{"formula": "SrTa4O11", "sg": "#182", "xc": "ML-r2SCANh", "formation energy [eV/atom]": -3.26}
{"formula": "C3Rb2N6", "sg": "#162", "case": "(0001) surface plane", "xc": "an ML model of the study of adsorption in HSE06+D4 (starting from r2SCAN's structures)", "energy of adsorption of OH from the D4-corrected HSE06 hybrid functional [eV]": 1.94}